Estimates from a network trained on simulations for known or invented materials

ML-r2SCAN+rVV10 run on SrO₂(001) (I4/mmm) on top of SiGe(110) (F4̄3m) (remark: this method failed a lab check) finished: work of separation W_sep = 2.51 J/m2